Estimated by a model fitted to DFT

{"compound": "cubic lead selenide (100)/cubic argon(110) interface", "method": "estimated r²SCAN+rVV10", "work of separation per unit area [J/m²]": 0.14}